Machine-learning estimates, not calculations

ML-predicted HSE06 gives the Cu_Zn–Cl_i complex in ZnO a pair binding energy (Cu_Zn× + Cl_i• → (Cu_Zn–Cl_i)•, positive means attraction) of 0.41 eV. surrogate HSE06 gives the S_N–V_Ga complex in GaN a pair binding energy (neutral pair from neutral constituents, positive means attraction) of 4.02 eV. ML-estimated HSE06 predicts that the I_N–W_Si complex in sinoite (Si2N2O) has a pair binding energy (I_N× + W_Si′′ → (I_N–W_Si)′′, positive means attraction) of 1.72 eV. ML-estimated HSE06 gives the Ge_Mg–Ti_Mg complex in MgO a pair binding energy (neutral pair from neutral constituents, positive means attraction) of 0.37 eV. ML-HSE06 predicts that N on As's site next to Ta on Ga's site in zinc-blende GaAs in F-43m has a pair binding energy (N_As× + Ta_Ga• → (N_As–Ta_Ga)•, positive means attraction) of 0.21 eV. ML-estimated HSE06 gives Al on In's site next to B on In's site in zinc-blende InP in F-43m a pair binding energy (EF at the VBM, positive means attraction) of -0.11 eV. ML-predicted HSE06 gives the Ta_Zr–Cu_i complex in monoclinic ZrO2 in P2_1/c a pair binding energy (Ta_Zr• + Cu_i•• → (Ta_Zr–Cu_i)•••, positive means attraction) of -0.28 eV. ML-estimated HSE06 predicts that the Ba_Ga–Cd_Ga complex in CuAu-type In0.5Ga0.5As (ordered alloy) has a pair binding energy (Ba_Ga• + Cd_Ga′ + h⁺ → (Ba_Ga–Cd_Ga)•, positive means attraction) of 0.36 eV.